Approximate values from a learned model for known or invented materials (not first-principles results).

crystal  method  remark  mass density (ρ) [g/cc]
melt-quenched amorphous W0.35Hf0.33La0.32O2.19  ML-r2SCAN+rVV10  a learned potential made the glass  7.1
melt-quenched amorphous Se10Te84Ti6  ML-r2SCAN+rVV10  a learned potential made the glass  5.5
amorphous Co80B14Zr6  ML-r²SCAN  a learned potential made the glass  8.4
melt-quenched amorphous Al0.56Ti0.18Si0.17La0.09O1.675  ML-r2SCAN+rVV10  a learned potential made the glass  3.5
amorphous Zr80Ba20 oxide  ML-r2SCAN+rVV10  a learned potential made the glass  5.4
melt-quenched amorphous Al27C73  ML-r²SCAN  a learned potential made the glass  3.9
melt-quenched amorphous Zn0.88Lu0.12O1.06  ML-r2SCAN+rVV10  a learned potential made the glass  6.2
melt-quenched amorphous Si0.51Al0.49OxNy (N/(N+O) = 0.5)  ML-r2SCAN+rVV10  a learned potential made the glass  3.0